# A fitted model's guesses for real and hypothetical materials (not simulated directly)

Calculations on KCu3S2 in No. 12 with ML-r²SCAN (remark: without LO-TO splitting) yield a highest zone-center phonon of 311 cm⁻¹.
With ML-r2SCAN+rVV10, we obtain for monolayer SnS on IrTe2 a unrelaxed work of separation of 0.39 J/m².